Surrogate-model predictions (not calculations):

When a (11$\bar{3}$) slab of monoclinic SnIrTe$_{4}$ in C2/m is calculated with ML-r2SCAN+rVV10, the E$_{vac}$ − E$_{F}$ is 4.98 eV.
When a (111) slab of monoclinic Hf$_{4}$ZrMo in C2/m is calculated with ML-r2SCAN, the E$_{vac}$ − E$_{F}$ is 3.59 eV.